Machine-learning estimates, not calculations

monoclinic HfO$_2$, Cd-Ta pair ($\mathrm{Cd_{Hf}}$–$\mathrm{Ta_{Hf}}$)
functional: ML-estimated HSE06
binding energy E$_b$ ($\mathrm{Cd_{Hf}}^{-}$ + $\mathrm{Ta_{Hf}}^{+}$ → ($\mathrm{Cd_{Hf}}$-$\mathrm{Ta_{Hf}}$)$^{0}$, energy released on pairing): 0.41 eV